According to ML-r2SCAN+rVV10, the (10-12) surface plane of Ca5 Sb3 (space group P6_3/mcm) has a WF of 3.25 eV.